Machine-learning estimates, not calculations

## bulk 2H-MoS2, complex of F replacing a S atom and an In_Mo substitution
surrogate HSE06 results
binding energy when E_F lies at the conduction band's bottom: 0.85 eV

## c-Si, vacant Si site adjacent to interstitial Na
ML-HSE06 results
binding energy (positive if they attract) (v_Si(-1) + Na_i(+1) → v_Si–Na_i(0)): 1.02 eV

## bromellite (BeO), one Ni atom in place of a host Be atom and substitutional P on the Be site side by side
surrogate HSE06 results
pair binding energy at total charge +1: 0.27 eV

## rock-salt MgO, substitutional Fe on the Mg site next to Nb occupying one Mg site
estimated HSE06 results
energy lowering upon pairing, Fe_Mg(0) + Nb_Mg(+1) → Fe_Mg–Nb_Mg(+1): 0.34 eV

## zinc-blende ZnS, Ge-on-Zn substitution and the Ge_Zn substitutional defect side by side
estimated HSE06 results
binding energy when E_F lies at the conduction band's bottom: 0.32 eV

## alpha-SnO (space group P4/nmm), Fe on the Sn sublattice with S at a site normally held by O as its nearest neighbour
ML-predicted HSE06 results
binding energy when E_F lies at the valence band's top: 0.09 eV

## cuprite Cu2O, complex of C on the O site and a N atom occupying an O site
surrogate HSE06 results
binding energy (attraction positive) for C_O(0) + N_O(0) → C_O–N_O(0): 0.79 eV

## 4H-SiC (space group P63mc), N occupying one C site directly beside Be at an interstitial site
surrogate HSE06 results
binding energy (positive if they attract) (N_C(+1) + Be_i(0) + e⁻ → N_C–Be_i(0)): 0.42 eV

## wurtzite AlN (space group P63mc), Li-on-Al substitution with Ta substituting for Al as its nearest neighbour
estimated HSE06 results
binding energy (positive if they attract) (Li_Al(-2) + Ta_Al(+1) → Li_Al–Ta_Al(-1)): 1.38 eV

## β-Ga2O3, Li substituting for Ga with the Ni interstitial as its nearest neighbour
surrogate HSE06 results
energy gain upon Li_Ga(-2) + Ni_i(+1) → Li_Ga–Ni_i(-1): 1.72 eV

## zinc-blende GaAs, nearest-neighbour pair of Mo substituting for Ga and Al substituting for Ga
estimated HSE06 results
binding energy at E_F = the valence band's top: -0.06 eV

## wurtzite GaN (space group P63mc), interstitial Li next to an O interstitial
ML-predicted HSE06 results
energy released by the reaction Li_i(+1) + O_i(0) → Li_i–O_i(+1): 0.55 eV

## cubic Y2O3, nearest-neighbour configuration of the H interstitial and the H_i defect
estimated HSE06 results
pair binding energy (H_i(+1) + H_i(+1) → H_i–H_i(+2)): -0.22 eV

## bixbyite In2O3, single In vacancy paired with the Be_In substitutional defect at nearest-neighbour distance
surrogate HSE06 results
neutral binding energy: 1.2 eV

## monoclinic HfO2, Li at a site normally held by Hf and substitutional Nb on the Hf site on neighbouring sites
surrogate HSE06 results
binding energy for Li_Hf(-3) + Nb_Hf(0) → Li_Hf–Nb_Hf(-3): 0.23 eV

## HfZrO4 (space group Pc), Ba_Zr substitution next to Ge replacing a Zr atom, an ordered alloy
ML-HSE06 results
neutral-state association energy: 1.24 eV

## monoclinic ZrO2 (space group P21/c), O_i interstitial beside aluminum at a zirconium site
estimated HSE06 results
neutral binding energy: 1.16 eV

## C (space group Fd-3m), first-neighbour pair formed by one Pd atom in place of a host C atom and the As_C substitutional defect
ML-HSE06 results
binding energy in the neutral charge state: 3.83 eV

## alpha-Al₂O₃, complex formed by an interstitial vanadium atom and Al-site Ge
ML-estimated HSE06 hybrid DFT results
binding energy of the complex for (Ge(Al)-vanadiumᵢ)[0] formed from Ge(Al)[-] + vanadiumᵢ[+] (positive if bound): 1.75 eV

## 2H-WSe2, Na on the W sublattice immediately neighbouring interstitial Na
estimated HSE06 results
defect-pair binding energy for Na_W(-3) + Na_i(+1) → Na_W–Na_i(-2): 1.43 eV

## hexagonal BN, As at a N site paired with Mg substituting for B
estimated HSE06 results
fixed-charge binding energy (q = +2): 3.12 eV

## zinc-blende InP (space group F-43m), In_P substitutional defect next to Mo on the In sublattice
ML-predicted HSE06 results
energy lowering upon pairing, In_P(+1) + Mo_In(+1) → In_P–Mo_In(+2): 1.34 eV

## β-Si3N4, complex of lanthanum on the silicon site and niobium replacing a silicon atom
ML-predicted HSE06 results
binding energy of the +2 complex: 0.24 eV

## InGaZnO4 (space group P2/m), Si substituting for Zn immediately neighbouring a vacant O site, an ordered alloy
ML-predicted HSE06 results
complex binding energy for total charge +4: -1.07 eV

## zinc-blende CdTe, Ge atom occupying a Cd site next to interstitial Fe
surrogate HSE06 results
neutral complex dissociation energy: 0.38 eV

## alpha-quartz SiO2, 1NN complex of one As atom in place of a host Si atom with a single Nb atom replacing Si
estimated HSE06 results
fixed-charge binding energy (q = -1): 1.12 eV

## cubic Sc2O3, Sn_Sc substitutional defect in the first coordination shell of substitutional Be on the Sc site
ML-HSE06 results
binding energy (positive if they attract) (between neutral defects): 4.24 eV

## hexagonal La2O3, Sr on La's site next to interstitial Co
surrogate HSE06 results
energy released by the reaction Sr_La(-1) + Co_i(+2) → Sr_La–Co_i(+1): 0.48 eV

## rutile SnO2 (space group P42/mnm), complex of Ti substituting for Sn and an extra, interstitial Ni atom
surrogate HSE06 results
binding energy for all-neutral constituents: 0.37 eV

## rhombohedral LaAlO3 (space group R-3c), complex of Ca on the La site and Ge on the Al site
ML-HSE06 results
binding energy (positive if they attract) (Fermi level at the conduction band's bottom): 0.02 eV

## hafnon (HfSiO4), As substituting for Hf paired with substitutional P on the Si sublattice
ML-predicted HSE06 results
binding energy (Fermi level at the valence band's top): -0.1 eV

## diamond-cubic Ge (space group Fd-3m), In in place of one Ge atom paired with a C_i interstitial
surrogate HSE06 results
complex binding energy with E_F at the conduction band's bottom: 0.39 eV